Rough figures, taken from calculations and perturbed at random

1. HfO₂ (hafnium oxide) (space group #29), Ti_Hf–N_O pair: approximate HSE06 (remark: some electrons of N_O–Ti_Hf(-6) may be the host's own; N_O–Ti_Hf(-6) may not be converged) binding energy (positive if they attract) (N_O(-1) + Ti_Hf(-2) + 3 e⁻ → N_O–Ti_Hf(-6)) 0.08 eV
2. 4H-CSi (space group #186), Va_Si–Ti_Si pair: approximate HSE06 (remark: Ti_Si–v_Si(-4) may not be converged; Ti_Si–v_Si can rearrange into a lower defect; v_Si(-4) may not be converged; v_Si can rearrange into a lower defect) binding energy (positive if they attract) (Fermi level at the conduction band's bottom) 0.48 eV
3. β-Ga₂O₃ (space group #12), Oᵢ–Oᵢ pair: approximate HSE06 transition level above valence band (0/-2) 3.22 eV